formula & symmetry & method & rigidity modulus [GPa] \\
\hline
La3Pd2AgSn3 & Cm & ML-r2SCAN meta-GGA & 36.0 \\
K2InCr2HfSe8 & C2 & ML-r2SCAN meta-GGA & 13.1 \\
Cs2H3AsSeO8 & P2_1/c & ML-r2SCAN meta-GGA & 8.1 \\
SrAc2S4 & I-42d & ML-r2SCAN+rVV10 & 36.0 \\
La4MgNi6Rh7 & Cmcm & ML-r2SCAN meta-GGA & 45.0 \\
Ca3AuZn3 & C2/m & ML-r2SCAN meta-GGA & 15.6 \\
V3C2 & R-3c & ML-r2SCAN meta-GGA & 134 \\
Na2ZnSn2S6 & Fdd2 & ML-r2SCAN+rVV10 & 11.9 \\
Mg16Ge3H10CO8 & Pnma & ML-r2SCAN+rVV10 & 58 \\
In3Ga5Ni5Bi2F30 & P312 & ML-r2SCAN+U & 18.2 \\
RbBr & Pm-3m & ML-r2SCAN meta-GGA & 10.1 \\
La2GaMo2N7 & F-43m & ML-r2SCAN meta-GGA & 40.0 \\
Na4AgAu & P4/mcc & ML-r2SCAN+rVV10 & 10.0 \\
BaInGaIr & P4/mmm & ML-r2SCAN+rVV10 & 27.7 \\
Nb6C & P-31m & ML-r2SCAN meta-GGA & 56 \\
C6H6ZnN8O4 & C2/c & ML-r2SCAN+rVV10 & 9.6 \\